## Cs3Rb3MgSnSe6 (P21/c)
ML-HSE06 results
predicted band gap with spin-orbit coupling: 2.66 eV

## BiHf3N (Cmcm)
ML-r2SCAN results
predicted band gap with spin-orbit coupling: 0.00 eV

## PbCs2BrCl3 (I4mm)
ML-r2SCAN+rVV10 results
predicted band gap with spin-orbit coupling: 2.05 eV

## K2BaSnBiSb (Pmc21)
ML-HSE06 results
predicted band gap with spin-orbit coupling: 0.31 eV